crystal & symmetry & theory & reflectance at the dip [%] \\
\hline
Cu$_8$Cs & P$\bar{3}$m1 & ML-r2SCAN & 49.5 \\
ZnPtBe & F$\bar{4}$3m & ML-r2SCAN & 53.1 \\